These notes report only estimates from a machine-learned model of what the named methods would give, not calculations or measurements. Some random noise has been added.

The ML-estimated r²SCAN data give the segregation energy (energy change on moving the dopant from inside the semiconductor to its most stable interface site) for an interface between Er and Si(111) containing substitutional B (remark: an idealized interface) as about -0.6 eV.
The ML-estimated r²SCAN result for the bulk-to-interface transfer energy (dopant energy at the best interface site minus that in the semiconductor) of Nb at an interstitial site at the interface of TiB$_{2}$ on Si(111) (remark: an idealized interface) is -2.1 eV.
The value we adopt for the ML-estimated r²SCAN best-site segregation energy (interface minus semiconductor interior) of substitutional Ga on the Si site at the junction of HfGe (FeB type) and Si(001) (remark: an idealized interface) is about -1.1 eV.
The value we adopt for the ML-estimated r²SCAN segregation energy (negative when the best interface site is more stable than a site inside the semiconductor) of C at a site normally held by Ge located at the Ge(001)/La$_{5}$Si$_{3}$ boundary (remark: an idealized interface) is -1.7 eV.
The ML-estimated r²SCAN result for the minimum segregation energy (interface minus semiconductor interior, at the most favourable site) of an interface between Ga and Si(001) containing one vanadium atom in an interstitial position (remark: an idealized interface) is -1.69 eV.
Within ML-estimated r²SCAN, the segregation energy (minimum dopant energy over interface sites minus its energy within the semiconductor) for Sn on the Si sublattice at the boundary between Si(110) and a film of Pt (remark: an idealized interface) comes to -0.6 eV.
Going by ML-estimated r²SCAN, the segregation energy (minimum dopant energy over interface sites minus its energy within the semiconductor) for the W_i defect at the plane of contact between a-Ti$_{0.8}$Si$_{0.2}$O$_{2}$ and SiGe(001) (remark: an idealized interface; a learned potential made the glass) should be about -0.75 eV.
For the Au interstitial at the buried interface of a-Lu$_{0.8}$Nb$_{0.2}$O$_{1.7}$-covered Ge(001) (remark: an idealized interface; a learned potential made the glass), the solute segregation energy (energy with the dopant at its preferred interface site less that with it in the semiconductor) expected from ML-estimated r²SCAN is about -1.2 eV.
Method: ML-estimated r²SCAN; property: interfacial dopant segregation energy; structure: one Cu atom in an interstitial position at the interface that SiGe(110) forms with NiSi (remark: an idealized interface); value: -1.6 eV.
In ML-estimated r²SCAN, the interface segregation energy associated with an interstitial Au atom at the junction of a-La$_{0.6}$Al$_{0.4}$O$_{1.5}$ and Ge(001) (remark: an idealized interface; a learned potential made the glass) is about -2.4 eV.
Note that the ML-estimated r²SCAN best-site segregation energy (interface minus semiconductor interior) for the Sc_i defect at the interface between a-La$_{0.8}$Si$_{0.2}$O$_{1.6}$ and Si(001) (remark: an idealized interface; a learned potential made the glass) is about -1.9 eV.
The interfacial dopant segregation energy for an extra W atom between lattice sites sitting between the Cr$_{3}$Ge film and the Ge(111) surface (remark: an idealized interface), according to ML-estimated r²SCAN, is -3.43 eV.
For the segregation energy (energy change on moving the dopant from inside the semiconductor to its most stable interface site) of an interstitial H atom in the interfacial region of TaC (rock salt)/Si(110) (remark: an idealized interface), ML-estimated r²SCAN yields -1.62 eV.
For Cr at an interstitial site at the interface that Si(001) forms with a-Zr$_{0.7}$La$_{0.3}$O$_{1.85}$ (remark: an idealized interface; a learned potential made the glass), the interface segregation energy at the ML-estimated r²SCAN level of theory is about 0.5 eV.
